# Approximate values from a learned model for real and hypothetical materials

Calculations on Mg2Cu3In [P-1, no. 2] with ML-r2SCAN meta-GGA yield an estimated energy gap of 0.00 eV.